{"compound": "BeS", "space_group": "P4_2/mnm, No. 136", "method": "ML-r2SCAN", "static dielectric constant": 7.0}
{"compound": "β-BaAlF5", "method": "ML-r2SCAN and HSE06", "static dielectric constant": 8.2}